Machine-learning estimates, not calculations

| Crystal | Space group | System | Method | Binding energy (positive if they attract) (Fermi level at the conduction band's bottom) [eV] |
|---|---|---|---|---|
| rhombohedral LaAlO3 | R-3c | Mo on La's site next to Sr on La's site | surrogate HSE06 | -0.22 |